Approximate values from a learned model for real and hypothetical materials (not first-principles results)

a-(Zr₀.₄₅Ti₀.₄₂Si₀.₁₃)O₂ | ML-r²SCAN (remark: a learned potential made the glass) | static relative permittivity εr: 21.4
CuWO3 [P-31m] | ML-r²SCAN | electronic dielectric constant: 8.5
HfTi₃Al₂SnO₁₃ [Imm2, orthorhombic], calculated at 300 K | ML-r²SCAN | lattice thermal conductivity κl in the absence of isotopic disorder: 7.9 W/(m·K)
K₄ZnSeO₂ [P1̄, triclinic] | ML-r2SCAN, quasi-harmonic to first order | r2SCAN-calculated average linear thermal expansivity at T = 300 K: 25.9 10⁻⁶/K
In in the Pt matrix (T = 500 K) | ML-r²SCAN | free energy of grain boundary segregation: -0.19 eV
Y₄RuSb [P3m1, trigonal] | ML-r²SCAN | rigidity modulus: 26.5 GPa
Ag₂MgSiTe₄ [I4̄2m, tetragonal], (001) facet | ML-RPBE | energy of oxygen adsorption with the revised Perdew–Burke–Ernzerhof (RPBE) functional: 1.01 eV
BaSrTi₂O₆(110) [I4mm] [perovskite (100)] deposited on LaAlO₃(110) [Pm3̄m] | ML-r2SCAN+rVV10 with HSE06 band edges | band offset VBM(BaSrTi₂O₆) − VBM(LaAlO₃): 0.43 eV
LaMn₃Ge₂ [C2/m, monoclinic] | ML-r²SCAN | free-carrier plasma frequency: 1.58 eV
ordered Zn₀.₂₅Cd₀.₇₅Se [P4̄3m, cubic], Se_Cd, under the most favorable growth conditions for the defect | ML-r2SCAN+rVV10 with HSE06 band edges (remark: further charges may be stable) | energy of defect formation with the Fermi level at the gap centre: 1.52 eV
amorphous Ta49Hf29Nb11Zr11 oxide | ML-r2SCAN+rVV10 (remark: a learned potential made the glass) | formation energy per atom: -3.25 eV atom⁻¹
Li₃DyCd₃Ga₃As₆P₅ [P4̄m2, tetragonal] | ML-r²SCAN (remark: 4f levels left out) | predicted electronic band gap: 0.71 eV